Machine-learning estimates, not calculations

{"formula": "ZrO2", "sg": "P42/nmc", "case": "C_i(-2), tetragonal", "xc": "estimated r2SCAN", "diffusion barrier [eV]": 1.52}
{"formula": "quartz (silica)", "sg": "P3_221", "case": "substitutional aluminum impurity at the silicon site neighboring an interstitial vanadium atom", "xc": "ML-estimated HSE06 hybrid DFT", "E_bind for neutral pair from neutral constituents (energy released on pairing) [eV]": 5.62}
{"formula": "rutile SnO2", "case": "interstitially diffusing S in the -2 charge state", "xc": "surrogate r2SCAN", "migration barrier [eV]": 0.46}
{"formula": "anatase TiO2", "case": "interstitial Cr next to interstitial H", "xc": "estimated HSE06", "fixed-charge binding energy for Cr_i(0) + H_i(+1) → Cr_i–H_i(+1) [eV]": 0.23}